Estimates, from a fitted model

Columns: ML-estimated thermal conductivity [W/(m K)]; ML-estimated atomic volume Ω [Å³]
Nd₀.₀₄Yb₀.₉₆VO₄ 4.09, 13.0
Ni₄P₄S₅ 11.0, 14.9
ISb₃ 0.88, 34
Tb₃Al₅Si₃O₁₈ 3.49, 10.8
ordered Cs₀.₅Li₁.₅O [Pnma] 2.11, 14.4
BeTe0.8S0.2 18.9, 20
CaYb₂BiSeO₃ 1.76, 18.3
OS 4.33, 19.5